Estimates, from a fitted model

Columns: ML-estimated shear wave velocity [km/s]; ML-estimated bulk modulus [gigapascals]; ML-estimated volume per atom [Å³]; ML-estimated formation enthalpy [eV atom⁻¹]
CrSnTe3: 1.6, 33.2, 28.8, -0.31
Gd4Ti3O12: 3.6, 181, 11.92, -3.6
TlGdSe2: 1.8, 40.6, 29.0, -1.5
TiCdNi2Sb2 (space group F-43m): 2.5, 100, 18.45, -0.47
GaSi2 (space group Fddd): 3.6, 77, 18.50, -0.01
TiCoAs: 3.6, 170, 13.64, -0.8
Hf0.57Ti0.43N0.98: 4.1, 270, 10.83, -1.9
Sc3Si2: 4.6, 94, 19.33, -0.9